Machine-learning estimates, not calculations

{"compound": "4H-SiC", "space_group": "P63mc", "system": "Al on Si's site next to interstitial Li", "method": "ML-predicted HSE06", "neutral binding energy [eV]": 3.74}
{"compound": "cubic In2O3", "system": "extra, interstitial Li atom beside an In interstitial", "method": "ML-HSE06", "binding energy of the complex formed via In_i(+1) + Li_i(+1) → In_i–Li_i(+2) [eV]": -0.15}
{"compound": "HfO2", "space_group": "Pca21", "system": "complex of Si at a site normally held by Hf and interstitial C at nearest-neighbour separation", "method": "ML-estimated HSE06", "remark": "shallow levels aren't counted", "ε(-2/-3) measured down from the conduction band edge [eV]": 0.56}
{"compound": "monoclinic ZrO2", "space_group": "P21/c", "system": "In_Zr substitution paired with a H_i interstitial", "method": "surrogate HSE06", "remark": "shallow levels aren't counted", "0/-2 level relative to the VBM [eV]": 4.27}
{"compound": "HfZrO4", "space_group": "Pc", "system": "Ga_Hf-K_i pair, an ordered alloy", "method": "ML-predicted HSE06", "remark": "shallow levels aren't counted", "transition level below conduction band (0/-2) [eV]": 0.53}
{"compound": "alpha-GaN", "system": "Cu_i interstitial paired with interstitial N", "method": "estimated HSE06", "pair binding energy (Cu_i(+2) + N_i(+1) → Cu_i–N_i(+3)) [eV]": -0.67}
{"compound": "wurtzite ZnO", "system": "Ca on the Zn sublattice and substitutional Ga on the Zn site on neighbouring sites", "method": "estimated HSE06", "complex binding energy with E_F at the valence band's top [eV]": 0.05}
{"compound": "zinc-blende GaAs", "space_group": "F-43m", "system": "nearest-neighbour configuration of the Be-on-Ga substitution and substitutional Ge on the Ga site", "method": "estimated HSE06", "energy gain upon Be_Ga(-1) + Ge_Ga(+1) → Be_Ga–Ge_Ga(0) [eV]": 0.27}
{"compound": "wurtzite AlN", "system": "substitutional Mn on the Al sublattice next to a missing N atom", "method": "ML-HSE06", "binding energy (positive if they attract) (Mn_Al(-1) + v_N(-1) → Mn_Al–v_N(-2)) [eV]": 1.08}
{"compound": "β-Ga2O3", "system": "Zn_Ga-Mn_i complex", "method": "estimated HSE06", "binding energy (positive if they attract) (between neutral defects) [eV]": 3.34}
{"compound": "GaP", "space_group": "F-43m", "system": "palladium migration by the interstitial mechanism, zinc-blende, charge +2", "method": "ML-r2SCAN", "kinetic barrier to long-range diffusion [eV]": 0.8}
{"compound": "α-Al2O3", "system": "substitutional Cl on the O sublattice next to Li replacing an Al atom", "method": "ML-estimated HSE06", "remark": "shallow levels aren't counted", "transition level for +1/0 relative to the VBM [eV]": 1.26}
{"compound": "anatase TiO2", "system": "Mg substituting for Ti with the Ni-on-Ti substitution as its nearest neighbour", "method": "ML-estimated HSE06", "remark": "shallow levels aren't counted", "-2/-3 level, VBM-referenced [eV]": 1.78}
{"compound": "AlAs", "system": "Sr_Al + V_Al complex with charge -4, zinc-blende", "method": "estimated HSE06", "hopping barrier for long-range diffusion [eV]": 2.31}
{"compound": "β-Si3N4", "system": "yttrium atom occupying a silicon site beside boron on the silicon site", "method": "surrogate HSE06", "remark": "shallow levels aren't counted", "E(-1/-2) − E_VBM [eV]": 2.04}
{"compound": "tetragonal SrTiO3", "system": "one Zr atom in place of a host Sr atom in the first coordination shell of In at a site normally held by Ti", "method": "surrogate HSE06", "remark": "shallow levels aren't counted", "ε(+1/0) measured down from the conduction band edge [eV]": 0.15}
{"compound": "diamond cubic Si", "space_group": "Fd-3m", "system": "interstitial C next to interstitial Fe", "method": "ML-HSE06", "Fermi-level-dependent binding energy at the conduction band's bottom [eV]": 1.47}
{"compound": "C", "space_group": "Fd-3m", "system": "vacancy-assisted Sr on C sites (with V_C), q = -2, diamond-cubic", "method": "ML-predicted HSE06", "energy barrier for diffusion (excluding formation) [eV]": 8.5}
{"compound": "alpha-quartz SiO2", "system": "Hf_Si substitutional defect next to Nb on the Si sublattice", "method": "ML-predicted HSE06", "remark": "shallow levels aren't counted", "0/-1 ionization level above the VBM [eV]": 5.7}